Estimated by a model fitted to DFT

Ta₃B₂(100) [P4/mbm] grown on Y₅Ge₃(101̄0) [P6₃/mcm]
functional: ML-r2SCAN+rVV10
work of interfacial separation: 3.28 J m-2

Fm-3m HfO2(111) on P63/mmc LiO(0001)
functional: ML-r2SCAN+rVV10
work of interfacial separation: 0.73 J m-2

Sr(001) on Si-ended Ti3SiC2(0001) (312 MAX structure)
functional: ML-r2SCAN+rVV10
remark: this method has passed no lab check, and failed one on pairs that react
work of separation (WoS): 2.18 J m-2

TbHg(110) [Pm3̄m] grown on C(100) [Fd3̄m]
functional: ML-r2SCAN+rVV10
remark: this method failed a lab check: work of separation
work of interfacial separation: 3.26 J m-2

calcite-type CaCO₃(101̄4)–Cu(111) interface
functional: ML-r2SCAN+rVV10
remark: this method failed a lab check: a work of adhesion's change between two substrates
work of separation (WoS): 0.63 J m-2

FeAl₆(001) [Cmcm] grown on NbSi₂(101̄0) [P6₂22]
functional: ML-r2SCAN+rVV10
work of interfacial separation: 3.16 J m-2

Co₂B(110) [I4/mcm] grown on V₃Sb(100) [Pm3̄n]
functional: ML-r2SCAN+rVV10
work of interfacial separation: 5.02 J m-2

Nb₃Ge(100) [Pm3̄n] grown on Fe(110) [Im3̄m]
functional: ML-r2SCAN+rVV10
work of interfacial separation: 4.14 J m-2

CsPbCl₃(100) [Pm3̄m] grown on SrO(100) [Fm3̄m]
functional: ML-r2SCAN+rVV10
work of interfacial separation: 0.56 J m-2

Fm-3m LaSb(100) on P42/mmc PtS(001)
functional: ML-r2SCAN+rVV10
remark: this method failed a lab check: work of separation
work of interfacial separation: 0.84 J m-2

P21/m TaSe3(001) on Cmcm ScGe(010)
functional: ML-r2SCAN+rVV10
work of interfacial separation: 1.39 J m-2

sinoite-type Si₂N₂O(110)–Zn(0001) interface
functional: ML-r2SCAN+rVV10
remark: this method failed its lab check
work of separation (WoS): 1.21 J m-2

Ba₂TiO₄(001) [P2₁/c] grown on Sc₂Si₂O₇(010) [C2/m]
functional: ML-r2SCAN+rVV10
work of interfacial separation: 1.37 J m-2

Im-3m Fe(110) on I-42d CuInSe2(110)
functional: ML-r2SCAN+rVV10
remark: this method failed a lab check: work of separation
work of interfacial separation: 1.86 J m-2

ErMg(110) [Pm3̄m] grown on HfH₂(101) [I4/mmm]
functional: ML-r2SCAN+rVV10
work of interfacial separation: 2.21 J m-2

Im-3m W(111) on Pmmn Ag3Sn(001)
functional: ML-r2SCAN+rVV10
work of interfacial separation: 3.12 J m-2

ζ-Fe2N-type W₂C(101)–Li(110) interface
functional: ML-r2SCAN+rVV10
remark: this method has passed no lab check, and failed one on pairs that react
work of separation (WoS): 2.58 J m-2

Au(100) [Fm3̄m] grown on PbF₂(111) [Fm3̄m]
functional: ML-r2SCAN+rVV10
remark: this method failed a lab check: work of separation
work of interfacial separation: 0.54 J m-2

NdPt₂(100) [Fd3̄m] grown on ZrW₂(110) [Fd3̄m]
functional: ML-r2SCAN+rVV10
work of interfacial separation: 4.47 J m-2

Si₃N₄(0001) (β-silicon nitride type)–Bi(0001) interface
functional: ML-r2SCAN+rVV10
remark: this method failed its lab check
work of separation (WoS): 0.49 J m-2

I4/mcm Hf2Si(211) on Pnma Bi2S3(100)
functional: ML-r2SCAN+rVV10
remark: this method failed a lab check: work of separation
work of interfacial separation: 2.3 J m-2

P63/mmc Re(0001) on F-43m Li2AgSb(110)
functional: ML-r2SCAN+rVV10
remark: this method failed a lab check: work of separation
work of interfacial separation: 2.21 J m-2

Y-terminated aluminium diboride-type YB₂(0001)–Hf(0001) interface
functional: ML-r2SCAN+rVV10
remark: this method has passed no lab check, and failed one on pairs that react
work of separation (WoS): 2.59 J m-2

P63/mmc Hf2S(0001) on R-3m HgIn(10-14)
functional: ML-r2SCAN+rVV10
work of interfacial separation: 2.78 J m-2